Source of all values: a machine-learned model estimating the named method's output, not calculations or measurements. Some random noise has been added.

Estimated r²SCAN+rVV10 predicts the work of separation for RuAl(110) on WC-ended ζ-Fe2N-type W2C(110) with a sheet density of 7.5e14 silicon atoms per cm² between them (remark: this method has passed no lab check, and failed one on pairs that react) to be 3.5 J/m^2.
Note that the estimated r²SCAN+rVV10 work of separation for Sn(100) on rhombohedral trifluoride-type AlF3(01-12) with titanium at an areal density of 3.1 nm^-2 trapped beneath the film (remark: this method failed a lab check: a work of adhesion's change between two substrates) is 0.4 J/m^2.
According to estimated r²SCAN+rVV10, the film-substrate work of separation (including relaxation, with the impurity remaining on the surface where it is more stable) for Rh(111)/ZrO2(-111) (baddeleyite type) with hydrogen at a dose of 1.1e15 cm^-2 between film and substrate (remark: this method failed a lab check: a work of adhesion's change between two substrates) equals 0.6 J/m^2.
The table lists the estimated r2SCAN interfacial work of separation for NiAl(110) on molybdenum disilicide-type MoSi2(001) with nitrogen at 4.9 atoms per nm² where the two meet (remark: not checked against measurements) as about 2.2 J/m^2.
Based on estimated r²SCAN+rVV10, the relaxed separation work for the Al(111)-on-CrB-type TaB(101) interface carrying hydrogen at 0.65 monolayer coverage (remark: this method has passed no lab check, and failed one on pairs that react) is estimated at about 1.8 J/m^2.
In the estimated r²SCAN+rVV10 description of Ta(110) on rock salt-type BaO(110) with 1.4e15 atoms/cm² of hydrogen trapped beneath the film (remark: this method failed a lab check: a work of adhesion's change between two substrates), the work of separation after relaxation is 1.0 J/m^2.
When the Ni(111)/rock salt-type VN(110) boundary decorated with 0.58 ML of hydrogen (remark: this method has passed no lab check, and failed one on pairs that react) is treated with estimated r²SCAN+rVV10, the impurity-modified work of separation is 2.2 J/m^2.
The value we adopt for the estimated r2SCAN interfacial work of separation of the Pt(001)/delafossite-type PtCoO2(01-12) interface with oxygen at 11.6 atoms per nm² (remark: not checked against measurements) is 1.6 J/m^2.
